Surrogate-model predictions

ML-predicted r2SCAN+rVV10 gives trigonal ThCu2P2(10-11) covered by orthorhombic CoGe2(111) (remark: this method failed a lab check: work of separation) a work of separation per unit area of 1.38 J m⁻². ML-predicted r2SCAN+rVV10 predicts that Pm-3m YMg(110) on Pm-3m HfRu(100) has a work of separation per unit area of 4.52 J m⁻². ML-predicted r2SCAN+rVV10 predicts that cubic ScPd3(111) covered by tetragonal YSi2(001) has a work of separation per unit area of 3.03 J m⁻². ML-predicted r2SCAN+rVV10 gives tetragonal K2PtCl4(001) covered by fcc Rh(100) (remark: this method failed a lab check: work of separation) a work of separation per unit area of 0.33 J m⁻². ML-predicted r2SCAN+rVV10 gives columbite CaNb2O6(100) covered by hexagonal MoC(11-20) (remark: this method failed a lab check: work of separation) a work of separation per unit area of 1.36 J m⁻². ML-predicted r2SCAN+rVV10 gives R-3m Bi3Se4(0001) on Im-3m Mo(110) a work of separation per unit area of 2.55 J m⁻². ML-predicted r2SCAN+rVV10 predicts that tetragonal Hf2Ge(112) covered by bcc Ta(110) has a work of separation per unit area of 3.91 J m⁻². ML-predicted r2SCAN+rVV10 gives hexagonal LaCu2(0001) covered by hexagonal WN(10-10) a work of separation per unit area of 2.63 J m⁻². ML-predicted r2SCAN+rVV10 predicts that hexagonal BeO(0001)A covered by hexagonal Sc2O2S(0001) has a work of separation per unit area of 1.07 J m⁻². ML-predicted r2SCAN+rVV10 predicts that P-3m1 Sc2C(10-10) on P63/mmc Hf3Al3C5(0001) has a work of separation per unit area of 2.85 J m⁻². ML-predicted r2SCAN+rVV10 gives CsCl-type NdZn(111) covered by trigonal Ta2C(0001) a work of separation per unit area of 3.57 J m⁻². ML-predicted r2SCAN+rVV10 gives the Ba(110)/α-silicon nitride-type Si3N4(10−10) interface (remark: this method failed its lab check) an interface separation energy of 2.5 J m⁻². ML-predicted r2SCAN+rVV10 predicts that Pm-3m ScPt3(100) on P-3m1 Sm2O2S(0001) (remark: this method failed a lab check: work of separation) has a work of separation per unit area of 1.77 J m⁻². ML-predicted r2SCAN+rVV10 predicts that monoclinic Nb2O5(100) covered by rhombohedral PdCoO2(0001) (remark: this method failed a lab check: work of separation) has a work of separation per unit area of 2.35 J m⁻². ML-predicted r2SCAN+rVV10 predicts that Fm-3m Ni(100) on Fm-3m Cs2SnCl6(111) (remark: this method failed a lab check: work of separation) has a work of separation per unit area of 1.21 J m⁻². ML-predicted r2SCAN+rVV10 gives antifluorite Na2O(110) covered by hexagonal WC(10-10) (remark: this method failed a lab check: work of separation) a work of separation per unit area of 1.33 J m⁻². ML-predicted r2SCAN+rVV10 predicts that I4/mcm Hf2Si(211) on P4/nmm BaHI(001) (remark: this method failed a lab check: work of separation) has a work of separation per unit area of 0.57 J m⁻². ML-predicted r2SCAN+rVV10 gives Fd-3m PrMg2(110) on Fm-3m AcH2(110) a work of separation per unit area of 1.49 J m⁻². ML-predicted r2SCAN+rVV10 gives α-Ga(001) covered by hexagonal Zr(0001) a work of separation per unit area of 3.2 J m⁻². ML-predicted r2SCAN+rVV10 predicts that orthorhombic Ag2GeS3(010) covered by orthorhombic KAs(010) has a work of separation per unit area of 0.58 J m⁻². ML-predicted r2SCAN+rVV10 predicts that WC-type MoP(10-10) covered by L12 HfIr3(100) has a work of separation per unit area of 4.92 J m⁻². ML-predicted r2SCAN+rVV10 predicts that tetragonal HfO2(001) covered by anti-ThCr2Si2-type Gd2BiO2(001) (remark: this method failed a lab check: work of separation) has a work of separation per unit area of 1.93 J m⁻². ML-predicted r2SCAN+rVV10 predicts that tetragonal K2PtCl4(001) covered by PbFCl-type BaHCl(001) has a work of separation per unit area of 0.12 J m⁻². ML-predicted r2SCAN+rVV10 gives trirutile Bi2MgO6(110) covered by tetragonal BaTiO3(110) a work of separation per unit area of 1.71 J m⁻². ML-predicted r2SCAN+rVV10 gives P4/mmm TiAl(110) on Cmcm Y3Ge4(001) a work of separation per unit area of 2.09 J m⁻². ML-predicted r2SCAN+rVV10 predicts that cubic V3Sn(110) covered by cubic ZrRh3(110) has a work of separation per unit area of 6.25 J m⁻². ML-predicted r2SCAN+rVV10 predicts that Cmcm Hf3AlN(001) on Cmcm V2B3(010) has a work of separation per unit area of 4.7 J m⁻². ML-predicted r2SCAN+rVV10 gives the W(110)/CaTiO3(100) interface (remark: this method failed a lab check: a work of adhesion's change between two substrates) an interface separation energy of 1.96 J m⁻². ML-predicted r2SCAN+rVV10 predicts that P63/mmc NiAs(10-11) on C2/m Nb6C5(11-1) has a work of separation per unit area of 3.39 J m⁻². ML-predicted r2SCAN+rVV10 predicts that the CoAl(110)/PdSi(111) interface (remark: this method has passed no lab check, and failed one on pairs that react) has an interface separation energy of 3.39 J m⁻². ML-predicted r2SCAN+rVV10 gives the Ta(110)/TiSi(001) interface (remark: this method has passed no lab check, and failed one on pairs that react) an interface separation energy of 3.9 J m⁻². ML-predicted r2SCAN+rVV10 gives the V(110)/HfSiO4(100) interface (remark: this method failed a lab check: a work of adhesion's change between two substrates) an interface separation energy of 1.68 J m⁻².